Compound & Theory & Remark & Valence band offset E$_v$(film) − E$_v$(substrate) [eV] \\
\hline
R-3m Bi2Se3(0001) on P4mm BaTiO3(100) & ML-r2SCAN+rVV10 with HSE06 band edges & - & 1.1 \\
Fm-3m Li2S(110) on Fd-3m ZnGa2O4(100) & ML-r2SCAN+rVV10 with HSE06 band edges & - & 1.9 \\
Sr$_2$PdO$_3$ (001)/cubic SrZrO$_3$ (100) heterointerface & ML-r2SCAN+rVV10 with HSE06 band edges & - & 0.8 \\
Ga$_2$AsP (001) [zincblende (100)]/tetragonal BaTiO$_3$ (210) heterointerface & ML-r2SCAN+rVV10 with HSE06 band edges & - & 2.8 \\
Pm-3m RbCaF3(100) on C2/m Ga2O3(100) & ML-r2SCAN+rVV10 with HSE06 band edges & - & -2.0 \\
Ca$_2$SiO$_4$ (010)/KCl (100) heterointerface & ML-r2SCAN+rVV10 with HSE06 band edges & - & 1.0 \\
cubic CdSe (110)/ZnSiAs$_2$ (110) heterointerface & ML-r2SCAN+rVV10 with HSE06 band edges & - & -0.9 \\
InP (111)A/BaAl$_2$O$_4$ (0001) heterointerface, coincidence cell 2 & ML-r2SCAN+rVV10 with HSE06 band edges & - & 2.9 \\
BaO$_2$ (110)/La$_2$O$_2$Se (01-11) heterointerface & ML-r2SCAN+rVV10 with HSE06 band edges & - & -0.9 \\
P63mc MgTe(11-20) on P63mc AlN(0001)A & ML-r2SCAN+rVV10 with HSE06 band edges & - & 1.8 \\
P63/mmc Zr2N2S(0001) on P-3m1 CaMg2N2(0001) & ML-r2SCAN+rVV10 with HSE06 band edges & - & -0.2 \\
R-3m RbTmS2(0001) on P31c Si3N4(10-10), fit 2 & ML-r2SCAN+rVV10 with HSE06 band edges & 4f levels left out & 1.5 \\
Cmcm Sr3Sn2O7(100) on I4mm BaSrTi2O6(100) [perovskite (110)] & ML-r2SCAN+rVV10 with HSE06 band edges & - & -0.1 \\
TiP$_2$S$_6$ (110)/BP (110) heterointerface & ML-r2SCAN+rVV10 with HSE06 band edges & - & -1.0 \\
trigonal GeO$_2$ (10-11)/CuInS$_2$ (101) heterointerface, coincidence cell 2 & ML-r2SCAN+rVV10 with HSE06 band edges & - & -3.3 \\
LiI (110)/BaF$_2$ (110) heterointerface & ML-r2SCAN+rVV10 with HSE06 band edges & - & 4.1 \\
BaO (100)/Er$_2$O$_2$Se (0001) heterointerface & ML-r2SCAN+rVV10 with HSE06 band edges & 4f levels left out & -1.3 \\
RuGa$_2$ (010)/InAs (110) heterointerface & ML-r2SCAN+rVV10 with HSE06 band edges & - & 0.9 \\
ZnP$_2$ (001)/ScNbO$_4$ (010) heterointerface & ML-r2SCAN+rVV10 with HSE06 band edges & - & 3.2 \\
P-3m1 MgO2H2(0001) on Fddd RuGa2(111) & ML-r2SCAN+rVV10 with HSE06 band edges & - & -3.5 \\
Bi$_4$Si$_3$O$_{12}$ (100)/InSb (111)A heterointerface & ML-r2SCAN+rVV10 with HSE06 band edges & - & -2.9 \\
C2221 Y3TaO7(110) on R-3m CdCl2(0001) & ML-r2SCAN+rVV10 with HSE06 band edges & - & 1.7 \\
trigonal La$_2$O$_3$ (0001)/hexagonal MoTe$_2$ (0001) heterointerface, coincidence cell 2 & ML-r2SCAN+rVV10 with HSE06 band edges & - & -1.3 \\
CaMg$_2$Bi$_2$ (0001)/Bi$_2$In$_4$S$_9$ (101) heterointerface & ML-r2SCAN+rVV10 with HSE06 band edges & - & 2.4 \\
R-3m KPrO2(10-14) on P2/c MgWO4(010) & ML-r2SCAN+rVV10 with HSE06 band edges & 4f levels left out & 1.5 \\
Ag$_2$ZnSnS$_4$ (001)/PtS (101) heterointerface & ML-r2SCAN+rVV10 with HSE06 band edges & - & -0.3 \\
SrHBr (001)/Sr$_2$B$_2$O$_5$ (101) heterointerface, coincidence cell 3 & ML-r2SCAN+rVV10 with HSE06 band edges & - & -0.1 \\
Pnma Sr2Ge(001) on P63/mmc MoSe2(0001), fit 2 & ML-r2SCAN+rVV10 with HSE06 band edges & - & 1.0 \\
BaBiO$_3$ (111)/BaO$_2$ (001) heterointerface & ML-r2SCAN+rVV10 with HSE06 band edges & - & 1.1 \\
LuVO$_4$ (100)/hexagonal BN (0001) heterointerface & ML-r2SCAN+rVV10 with HSE06 band edges & - & -2.1 \\
CaSe (100)/BaS$_3$ (001) heterointerface & ML-r2SCAN+rVV10 with HSE06 band edges & - & 1.4 \\
rhombohedral Al$_2$O$_3$ (01-12)/ScF$_3$ (100) heterointerface & ML-r2SCAN+rVV10 with HSE06 band edges & - & 2.5 \\